Estimates from a network trained on simulations for real and hypothetical materials (not simulated directly).

amorphous SiZnOxNy (Si:Zn = 50:50, O:N = 57:43); ML-r²SCAN with HSE06's shift (remark: a learned potential made the glass; this method failed a lab check); estimated E_g (Tauc) 3.56 eV
amorphous Hf0.43Ti0.4Al0.17O1.915; ML-r²SCAN with HSE06's shift (remark: a learned potential made the glass; this method failed a lab check); estimated E_g (Tauc) 4.24 eV
amorphous La51Hf38Ti11 oxide; ML-r²SCAN with HSE06's shift (remark: a learned potential made the glass; this method failed a lab check); estimated E_g (Tauc) 4.71 eV
amorphous Ta0.65Zr0.16Si0.1Ti0.09O2.325; ML-r²SCAN with HSE06's shift (remark: a learned potential made the glass; this method failed a lab check); estimated E_g (Tauc) 4.60 eV
amorphous Ti34Si34Al32 oxide; ML-r²SCAN with HSE06's shift (remark: a learned potential made the glass; this method failed a lab check); estimated E_g (Tauc) 4.43 eV
amorphous Zr0.04Te0.86Se0.1; ML-r²SCAN with HSE06's shift (remark: a learned potential made the glass; this method failed a lab check); estimated E_g (Tauc) 0.54 eV
amorphous In0.24Ge0.37Te0.39; ML-r²SCAN with HSE06's shift (remark: a learned potential made the glass; this method failed a lab check); estimated E_g (Tauc) 0.27 eV
amorphous Ta0.64Lu0.36O2.14; ML-r²SCAN with HSE06's shift (remark: a learned potential made the glass; this method failed a lab check); estimated E_g (Tauc) 4.82 eV
amorphous Sb4Te84S12; ML-r²SCAN with HSE06's shift (remark: a learned potential made the glass; this method failed a lab check); estimated E_g (Tauc) 0.49 eV
amorphous Hf0.57Al0.28Y0.15O1.785; ML-r²SCAN with HSE06's shift (remark: a learned potential made the glass; this method failed a lab check); estimated E_g (Tauc) 5.63 eV
amorphous Hf47Ta27Al13Zr13 oxide; ML-r²SCAN with HSE06's shift (remark: a learned potential made the glass; this method failed a lab check); estimated E_g (Tauc) 4.95 eV
amorphous Si80Fe14Li6 oxide; ML-r²SCAN with HSE06's shift (remark: a learned potential made the glass; this method failed a lab check); estimated E_g (Tauc) 5.08 eV
amorphous Ta94Lu6 oxynitride with 25% N; ML-r²SCAN with HSE06's shift (remark: a learned potential made the glass; this method failed a lab check); estimated E_g (Tauc) 3.60 eV
amorphous Ga51Zr35Al14 oxide; ML-r²SCAN with HSE06's shift (remark: a learned potential made the glass; this method failed a lab check); estimated E_g (Tauc) 4.87 eV
amorphous In0.61Te0.23Zn0.16O1.535; ML-r²SCAN with HSE06's shift (remark: a learned potential made the glass; this method failed a lab check); estimated E_g (Tauc) 2.64 eV
amorphous Ge0.1Sb0.22Te0.06Se0.62; ML-r²SCAN with HSE06's shift (remark: a learned potential made the glass; this method failed a lab check); estimated E_g (Tauc) 1.39 eV
amorphous Hf0.85Al0.09B0.06O1.925; ML-r²SCAN with HSE06's shift (remark: a learned potential made the glass; this method failed a lab check); estimated E_g (Tauc) 5.53 eV
amorphous Si0.53Ca0.28Hf0.19O1.72; ML-r²SCAN with HSE06's shift (remark: a learned potential made the glass; this method failed a lab check); estimated E_g (Tauc) 6.28 eV
amorphous Al0.44Zr0.43La0.13O1.715; ML-r²SCAN with HSE06's shift (remark: a learned potential made the glass; this method failed a lab check); estimated E_g (Tauc) 5.45 eV
amorphous Nb79Si12Ca9 oxynitride with 21% N; ML-r²SCAN with HSE06's shift (remark: a learned potential made the glass; this method failed a lab check); estimated E_g (Tauc) 3.49 eV
amorphous Si57Co20Ti18Al5 oxide; ML-r²SCAN with HSE06's shift (remark: a learned potential made the glass; this method failed a lab check); estimated E_g (Tauc) 4.56 eV
amorphous SiZrAlOxNy (Si:Zr:Al = 54:36:10, O:N = 34:66); ML-r²SCAN with HSE06's shift (remark: a learned potential made the glass; this method failed a lab check); estimated E_g (Tauc) 3.49 eV
amorphous Y0.28Sb0.16S0.56; ML-r²SCAN with HSE06's shift (remark: a learned potential made the glass; this method failed a lab check); estimated E_g (Tauc) 2.04 eV
amorphous W62Y38 oxide; ML-r²SCAN with HSE06's shift (remark: a learned potential made the glass; this method failed a lab check); estimated E_g (Tauc) 4.34 eV